Estimates for ideal, clean interfaces

estimated r²SCAN+rVV10 run on cubic cesium hexachlorostannate (100)/tetragonal Ca4As2O(001) finished: work of separation = 0.21 J/m²
estimated r²SCAN+rVV10 run on hexagonal Nb3S4(10-10)/cubic YMg(110) finished: work of separation = 2.25 J/m²
estimated r²SCAN+rVV10 run on cubic potassium chloride (110)/rhombohedral gallium oxide (0001) finished: work of separation = 0.87 J/m²
estimated r²SCAN+rVV10 run on tetragonal Zr3Te(110)/cubic cadmium sulfide (110) (remark: this method failed a lab check: work of separation) finished: work of separation = 2.99 J/m²
estimated r²SCAN+rVV10 run on Pm-3n V3Si(111) on Fm-3m Co(111) finished: work of separation = 4.44 J/m²
estimated r²SCAN+rVV10 run on Cmcm HfGe2(010) on Pa-3 PtP2(100) (remark: this method failed a lab check: work of separation) finished: work of separation = 2.77 J/m²
estimated r²SCAN+rVV10 run on C15 YRh2(111)/cubic HfRu(111) finished: work of separation = 3.7 J/m²
estimated r²SCAN+rVV10 run on rhombohedral Ti5Al2C3(0001)/orthorhombic zinc orthostannate (101) [spinel (111)] (remark: this method failed a lab check: work of separation) finished: work of separation = 3.12 J/m²